# Estimates from a network trained on simulations for real and hypothetical materials (not calculations)

PdIn2Ga4 (C2/m)
functional: ML-r²SCAN
interband part of Im ε(ω) at a photon energy of 1 eV: 69

IrSn3Ge (C2/m)
functional: ML-r²SCAN
interband part of Im ε(ω) at a photon energy of 1 eV: 36.1

TiNbSb2 (Amm2)
functional: ML-r²SCAN
interband part of Im ε(ω) at a photon energy of 1 eV: 26.8

BaCuSb (P-6m2)
functional: ML-r²SCAN+rVV10
interband part of Im ε(ω) at a photon energy of 1 eV: 0.66

Nb2TaIr9 (P4/mmm)
functional: ML-r²SCAN
interband part of Im ε(ω) at a photon energy of 1 eV: 28.8

SrTi9Ga17AgAu (Cm)
functional: ML-r²SCAN
interband part of Im ε(ω) at a photon energy of 1 eV: 38.3

Ca3MoGa3Ge2 (P-62m)
functional: ML-r²SCAN
interband part of Im ε(ω) at a photon energy of 1 eV: 21.3

CaLa5Y4 (P4/mmm)
functional: ML-r²SCAN
interband part of Im ε(ω) at a photon energy of 1 eV: 37.8

SrRh3Zn2 (P6/mmm)
functional: ML-r²SCAN
interband part of Im ε(ω) at a photon energy of 1 eV: 50.0

Sc5WIr6 (Immm)
functional: ML-r²SCAN
interband part of Im ε(ω) at a photon energy of 1 eV: 36.9

CuAgPd4 (Cmmm)
functional: ML-r²SCAN
interband part of Im ε(ω) at a photon energy of 1 eV: 35.9

Nb4Ru5Mn (P4/mmm)
functional: ML-r²SCAN
interband part of Im ε(ω) at a photon energy of 1 eV: 37.9

Ca8PtZn2 (Pmmm)
functional: ML-r²SCAN
interband part of Im ε(ω) at a photon energy of 1 eV: 26.6

TiVCrMn (P4mm)
functional: ML-r²SCAN
interband part of Im ε(ω) at a photon energy of 1 eV: 26.5

TaMn3Pd12 (P4/mmm)
functional: ML-r²SCAN
interband part of Im ε(ω) at a photon energy of 1 eV: 32.4

MnPd4Pt2 (P1)
functional: ML-r²SCAN
interband part of Im ε(ω) at a photon energy of 1 eV: 61

TaAg6Ge (P4/mmm)
functional: ML-r²SCAN
interband part of Im ε(ω) at a photon energy of 1 eV: 45.0

Ti4MoPd (P4/mmm)
functional: ML-r²SCAN
interband part of Im ε(ω) at a photon energy of 1 eV: 41.8

HfPtFe2 (Pmmn)
functional: ML-r²SCAN
interband part of Im ε(ω) at a photon energy of 1 eV: 35.6

La2Rh2Pt (Immm)
functional: ML-r²SCAN
interband part of Im ε(ω) at a photon energy of 1 eV: 28.7

Ti2Pt3Cu4 (C2/m)
functional: ML-r²SCAN
interband part of Im ε(ω) at a photon energy of 1 eV: 29.7

CeRu2O6 (Pmm2)
functional: ML-r²SCAN+U
interband part of Im ε(ω) at a photon energy of 1 eV: 11.8

SrCaNiPt3 (Fmmm)
functional: ML-r²SCAN
interband part of Im ε(ω) at a photon energy of 1 eV: 33.1

YRhSn4 (I4/mcm)
functional: ML-r²SCAN
interband part of Im ε(ω) at a photon energy of 1 eV: 39.9